Estimates for ideal, clean interfaces

surrogate r2SCAN+rVV10 gives P6<sub>3</sub>/mmc Ti(10-11) on a P6<sub>3</sub>mc AlN(10-10) substrate (remark: this method failed a lab check: work of separation) a work of separation of 3.5 J/m².
surrogate r2SCAN+rVV10 gives Ba(110) on MgF2(100) (rutile structure) (remark: this method failed a lab check: a work of adhesion's change between two substrates) a work of separation of 0.4 J/m².